According to ML-HSE06, molybdenum substituting for tantalum (Mo_{Ta}) in O8RhSr4Ta in Cmmm, orthorhombic (remark: further charges may be stable) has a transition level above valence band (+1/0) of 1.91 eV.
According to ML-DD-RSH-CAM, yttrium substituting for cadmium (Y_{Cd}) in Cd3HgSe4 in Pmn2_1, orthorhombic (remark: further charges may be stable) has a transition level above valence band (+1/0) of 1.54 eV.
According to ML-HSE06, erbium substituting for lithium (Er_{Li}) in Li3NbO4 in I-43m, cubic (remark: further charges may be stable; 4f levels left out) has a transition level above valence band (+1/0) of 4.63 eV.
At the ML-r2SCAN with HSE06 band edges level, fluorine substituting for oxygen (F_{O}) in AlO4W in C2/m, monoclinic (remark: further charges may be stable) shows a transition level above valence band (+1/0) of 1.71 eV.
According to ML-r2SCAN+rVV10 with HSE06 band edges, fluorine substituting for selenium (F_{Se}) in PSScSe3 in P-1, triclinic (remark: further charges may be stable) has a transition level above valence band (+1/0) of 0.88 eV.
At the ML-DD-RSH-CAM level, palladium-site erbium in Ta2Pd3Se8 in Pbam (remark: further charges may be stable; 4f levels left out) shows a transition level above valence band (+1/0) of 0.84 eV.
At the ML-r2SCAN+rVV10 with HSE06 band edges level, a boron interstitial (B_{i}) in AsBGe2 in I-42d, tetragonal (remark: further charges may be stable) shows a transition level above valence band (+1/0) of 0.30 eV.
According to ML-r2SCAN+rVV10 with HSE06 band edges, Br on Se's site in AgScP2Se6 in P-31c (remark: further charges may be stable) has a transition level above valence band (+1/0) of 0.99 eV.
At the ML-DD-RSH-CAM level, iron substituting for lithium (Fe_{Li}) in Li8N2Te in P-3c1, trigonal (remark: further charges may be stable) shows a transition level above valence band (+1/0) of 2.54 eV.
According to ML-HSE06, sulfur on the actinium site (S_{Ac}) in AcLa2S6Tl3 in C2/m, monoclinic (remark: further charges may be stable) has a transition level above valence band (+1/0) of 0.42 eV.
At the ML-DD-RSH-CAM level, phosphorus substituting for selenium (P_{Se}) in Pt2Se3Tl in P-3m1, trigonal (remark: further charges may be stable) shows a transition level above valence band (+1/0) of 0.05 eV.
According to ML-HSE06, yttrium on the strontium site (Y_{Sr}) in O10Si3SrY2 in P2_1/m, monoclinic (remark: further charges may be stable) has a transition level above valence band (+1/0) of 6.12 eV.
According to ML-r2SCAN with HSE06 band edges, a vacancy on the tellurium sublattice (V_{Te}) in O6SiTe2 in P2_1/c, monoclinic (remark: further charges may be stable) has a transition level above valence band (+1/0) of 1.90 eV.
According to ML-HSE06, a tellurium interstitial (Te_{i}) in chalcopyrite AgInTe2 (remark: further charges may be stable) has a transition level above valence band (+1/0) of 0.17 eV.
At the ML-HSE06 level, tellurium on the barium site (Te_{Ba}) in BaTe in F-43m, cubic (remark: further charges may be stable) shows a transition level above valence band (+1/0) of 0.76 eV.
At the ML-r2SCAN+rVV10 with HSE06 band edges level, Sm on Cd's site in Cd2SeS in P-4m2 (remark: further charges may be stable; 4f levels left out) shows a transition level above valence band (+1/0) of 1.73 eV.